Machine-learning estimates, not calculations

According to ML-r2SCAN+rVV10, Fd-3m LaRu2(111) on I41/amd YSi2(001) has a work of separation of 2.91 J/m².
According to ML-r2SCAN+rVV10, Hf(0001) on HfC(110) (rock salt structure) (remark: this method has passed no lab check, and failed one on pairs that react) has a work of separation of 4.74 J/m².
At the ML-r2SCAN+rVV10 level, an Au(100) [Fm-3m]/Ti₂AlC(0001) [P6₃/mmc] stack shows a work of separation of 4.34 J/m².
According to ML-r2SCAN+rVV10, W(110) on Pb-ended PbTiO3(100) (tetragonal perovskite structure) (remark: this method failed a lab check: a work of adhesion's change between two substrates) has a work of separation of 1.29 J/m².
At the ML-r2SCAN+rVV10 level, a Mo₃Te₄(10-11) [R-3]/Nb₂Se₃(10-1) [P2₁/m] stack shows a work of separation of 0.38 J/m².
At the ML-r2SCAN+rVV10 level, a VIr₃(110) [Pm-3m]/In₆S₇(101) [P2₁/m] stack (remark: this method failed a lab check: work of separation) shows a work of separation of 2.62 J/m².
At the ML-r2SCAN+rVV10 level, a Th(100) [Fm-3m]/PtS₂(0001) [P-3m1] stack (remark: this method failed a lab check: work of separation) shows a work of separation of 2.48 J/m².
According to ML-r2SCAN+rVV10, a TaB(010) [Cmcm]/LaCuOS(001) [P4/nmm] stack (remark: this method failed a lab check: work of separation) has a work of separation of 3.33 J/m².